Surrogate-model predictions

With estimated HSE06, we obtain for Bi migration by the interstitial mechanism in ZrO2 (space group P21/c) (monoclinic, charge +5) a migration barrier of 2.24 eV.

Calculations on interstitial Co diffusion in rhombohedral LaAlO3 (singly positive) with estimated r2SCAN yield a migration barrier of 2.2 eV.